Estimated by a model fitted to DFT

formula & theory & remark & work of separation [J/m^2] \\
\hline
Ru(0001) on an AlO$_{2}$H(100) substrate & ML-r2SCAN+rVV10 & this method failed a lab check: work of separation & 0.5 \\
WSi$_{2}$(110) on a Ti$_{3}$O(0001) substrate & ML-r2SCAN+rVV10 & - & 4.9 \\
MgPd(110) on an YCuO$_{2}$(11-20) substrate & ML-r2SCAN+rVV10 & this method failed a lab check: work of separation & 1.2 \\
Pnma Ni2Si(100) on I4/mmm OsAl2(001) & ML-r2SCAN+rVV10 & this method failed a lab check: work of separation & 4.2 \\
P63/mcm Zr5Ge3(0001) on F-43m AlP(111)B & ML-r2SCAN+rVV10 & this method failed a lab check: work of separation & 2.9 \\
Nb$_{2}$B$_{3}$(010) on a Ba$_{2}$ZnSb$_{2}$(010) substrate & ML-r2SCAN+rVV10 & this method failed a lab check: work of separation & 1.4 \\
TiTe$_{2}$(0001) on a Rh(111) substrate & ML-r2SCAN+rVV10 & - & 1.7 \\
GaAs(100) on a GeSe(001) substrate & ML-r2SCAN+rVV10 & - & 0.7 \\
Fm-3m YH2(111) on I4/mcm TiSb2(112) & ML-r2SCAN+rVV10 & - & 1.8 \\
TiB$_{2}$(0001) on a Ti$_{6}$O(0001) substrate & ML-r2SCAN+rVV10 & - & 8.9 \\
ZrTe(10-11) on a PtGe(001) substrate & ML-r2SCAN+rVV10 & - & 2.3 \\
RuSb$_{2}$(110) on a Ba$_{2}$ZnN$_{2}$(001) substrate & ML-r2SCAN+rVV10 & - & 0.9 \\
P63/mmc Os(0001) on I-42d AgGaSe2(110) & ML-r2SCAN+rVV10 & this method failed a lab check: work of separation & 2.2 \\
Si-terminated V$_{3}$Si(111)/Cd(0001) interface & ML-r2SCAN+rVV10 & this method has passed no lab check, and failed one on pairs that react & 1.8 \\
W$_{2}$B(001) on a HfW$_{2}$(100) substrate & ML-r2SCAN+rVV10 & - & 6.5 \\
LaGaO$_{3}$(001) on a ZnAl$_{2}$O$_{4}$(110) substrate & ML-r2SCAN+rVV10 & - & 3 \\